{"formula": "(001) YSe2 surface", "sg": "No. 12", "case": "from the bulk band edges", "xc": "ML-HSE06 hybrid DFT", "conduction band minimum below the vacuum level [eV]": 3.92}
{"formula": "Sr2Sc", "sg": "I4/m", "xc": "ML-r2SCAN+rVV10", "lowest Drude plasma frequency [eV]": 1.32}
{"formula": "Ni2CoTeO6", "sg": "No. 146", "xc": "ML-r2SCAN+U shifted to the HSE06 gap", "Abbe coefficient": 23.6}
{"formula": "AgPt(SbO3)3", "sg": "No. 2", "xc": "ML-r2SCAN + SOC", "VB spin-splitting coefficient α [eV Å]": 0.0000}
{"formula": "TlRaSrYCu2O7", "sg": "No. 6", "xc": "ML-r2SCAN shifted to the HSE06 gap", "static refractive index n(0)": 2.28}
{"formula": "KAgHfSe3", "sg": "No. 11", "xc": "ML-r2SCAN meta-GGA", "average volume per atom [A^3/atom]": 26.2}
{"formula": "Al2AuGa", "sg": "No. 11", "xc": "ML-r2SCAN meta-GGA", "reflectivity for light of wavelength 450 nm [%]": 69.2}
{"formula": "LaCoGe", "sg": "No. 109", "xc": "ML-r2SCAN meta-GGA", "ε_2^inter(1 eV)": 34.3}
{"formula": "Nb3N5", "sg": "Cmcm", "xc": "ML-r2SCAN meta-GGA", "index of refraction (n)": 3.31}
{"formula": "Cmcm LaRh(010) on I-43d Bi4Si3O12(110)", "xc": "ML-r2SCAN+rVV10 with HSE06 band edges", "remark": "this method failed a lab check", "Schottky barrier to the valence band [eV]": 3.20}
{"formula": "amorphous Si57Ba35Hf8 oxide", "xc": "ML-r2SCAN+rVV10", "remark": "a learned potential made the glass", "mean cation coordination number": 5.39}
{"formula": "SrCu4Zn8", "sg": "I4/mmm", "xc": "ML-r2SCAN meta-GGA", "resistivity × MFP, worst axis [×10⁻¹⁶ Ω m²]": 13.1}
{"formula": "Ti2GeO5", "sg": "No. 62", "xc": "ML-r2SCAN+U", "bulk modulus B [GPa]": 68}
{"formula": "AlZnFe8Cu8", "sg": "No. 139", "xc": "ML-r2SCAN meta-GGA", "spin polarization P of the electric current [%]": 66}
{"formula": "La2Pt2Ga3", "sg": "No. 12", "xc": "ML-r2SCAN meta-GGA", "ħω_p (intraband, unscreened) [eV]": 3.91}
{"formula": "Zr2VNi9", "sg": "No. 123", "xc": "ML-r2SCAN meta-GGA", "first (lowest) plasmon energy [eV]": 13.4}
{"formula": "Sc3Rh2Cu", "sg": "No. 123", "xc": "ML-r2SCAN meta-GGA", "first (lowest) plasmon energy [eV]": 11.8}
{"formula": "amorphous As17Te5Se78", "xc": "ML-r2SCAN+rVV10", "remark": "a learned potential made the glass", "mean nearest-neighbour bond distance [Å]": 2.415}
{"formula": "LaU5In4", "sg": "No. 123", "xc": "ML-r2SCAN meta-GGA", "lowest Drude plasma frequency [eV]": 1.46}
{"formula": "Hf (10-11)/InGaAs2 (100) [zincblende (110)] interface", "xc": "ML-r2SCAN+rVV10", "minimum interfacial distance [Å]": 2.59}
{"formula": "BaCu2SnS4", "sg": "No. 152", "case": "F substitutional on S, in the growth that favours it most", "xc": "ML-r2SCAN with HSE06 band edges", "remark": "further charges may be stable", "defect formation energy of the -1 charge state for E_F at the valence band edge [eV]": 2.63}
{"formula": "La2RhSi3", "sg": "No. 69", "xc": "ML-r2SCAN meta-GGA", "best-axis ρλ [×10⁻¹⁶ Ω m²]": 43.2}
{"formula": "YAg3OBr3Cl", "sg": "No. 129", "xc": "ML-r2SCAN meta-GGA", "electron-polaron binding energy E_b [meV]": 45}
{"formula": "NaSrPS4", "sg": "No. 140", "xc": "ML-r2SCAN + SOC", "spin splitting ΔE_VB [meV]": 0.00}